At the ML-HSE06 hybrid DFT level, the (110) cubic ordered Mg0.75Hg0.25S surface (space group P-43m) (from the bulk band edges) shows an ionization energy of 6.97 eV.
According to ML-r2SCAN meta-GGA, a (001) slab of monoclinic CaRuO3(O2) (space group C2/m) (from the bulk band edges) has an ionization energy of 7.19 eV.
At the ML-HSE06 hybrid DFT level, the (010) orthorhombic YLu3Ga4O12 surface (space group Pbcm) (from the bulk band edges) shows an ionization energy of 7.40 eV.
At the ML-r2SCAN meta-GGA level, the (121) orthorhombic Mn2SiS4 surface (space group Pnma) (from the bulk band edges) shows an ionization energy of 5.81 eV.
At the ML-HSE06 hybrid DFT level, the (001) monoclinic Al4CO8 surface (space group C2/m) (from the bulk band edges) shows an ionization energy of 9.51 eV.
At the ML-HSE06 hybrid DFT level, the (11-1) surface of Bi2PdHfSe6 (space group P21/c) (from the bulk band edges) shows an ionization energy of 5.48 eV.
According to ML-HSE06 hybrid DFT, the (1-10) surface of MnCr2Cu2F15 (space group P1) (from the bulk band edges) has an ionization energy of 9.53 eV.
At the ML-HSE06 hybrid DFT level, the (010) monoclinic Sr2BaTeO6 surface (space group P21/c) (from the bulk band edges) shows an ionization energy of 6.70 eV.
At the ML-r²SCAN+rVV10 level, the (10-1) triclinic Ca2CeTl5Ga2S9 surface (space group P-1) (from the bulk band edges) shows an ionization energy of 3.63 eV.
At the ML-r2SCAN meta-GGA level, the (001) tetragonal BaMoO4 surface (space group I41/amd) (from the bulk band edges) shows an ionization energy of 7.58 eV.
According to ML-r²SCAN+U, the (11-24) trigonal BiCrTeO6 surface (space group P-31c) (from the bulk band edges) has an ionization energy of 6.31 eV.
At the ML-r²SCAN+rVV10 level, the (110) orthorhombic Bi3InS6 surface (space group Cmc21) (from the bulk band edges) shows an ionization energy of 6.13 eV.
According to ML-r2SCAN meta-GGA, the (112) surface of BaRaZrO4 (space group I4/mmm) (from the bulk band edges) has an ionization energy of 4.41 eV.
According to ML-r2SCAN meta-GGA, the (001) triclinic Na3BeHNb2O8 surface (space group P-1) (from the bulk band edges) has an ionization energy of 6.67 eV.
According to ML-r2SCAN meta-GGA, the (110) surface of TbTaO4 (space group C2/c) (from the bulk band edges) (remark: 4f levels left out) has an ionization energy of 5.65 eV.
At the ML-HSE06 hybrid DFT level, the (010) triclinic USc6C6 surface (space group P1) (from the bulk band edges) shows an ionization energy of 3.46 eV.
According to ML-HSE06 hybrid DFT, the (01-15) rhombohedral Cs3K9Ge3H4Br14 surface (space group R3m) (from the bulk band edges) has an ionization energy of 5.02 eV.
According to ML-HSE06 hybrid DFT, the (010) orthorhombic Pb3O4 surface (space group Pbam) (from the bulk band edges) has an ionization energy of 5.35 eV.
According to ML-r²SCAN+U, the (100) tetragonal W2VO6 surface (space group P42/mnm) (from the bulk band edges) has an ionization energy of 6.03 eV.
At the ML-HSE06 hybrid DFT level, the (10-14) rhombohedral LaCuF6 surface (space group R-3) (from the bulk band edges) shows an ionization energy of 10.47 eV.
According to ML-r2SCAN meta-GGA, the (30-1) monoclinic Ag2MgSiSe2Te2 surface (space group C2) (from the bulk band edges) has an ionization energy of 5.62 eV.
According to ML-HSE06 hybrid DFT, the (110) cubic Sr32MnFe7O40 surface (space group P-43m) (from the bulk band edges) has an ionization energy of 3.19 eV.
According to ML-HSE06 hybrid DFT, the (01-12) rhombohedral MgPdO3 surface (space group R-3) (from the bulk band edges) has an ionization energy of 7.27 eV.
According to ML-r2SCAN meta-GGA, the (01-1) triclinic SrNiHf7O16 surface (space group P1) (from the bulk band edges) has an ionization energy of 5.96 eV.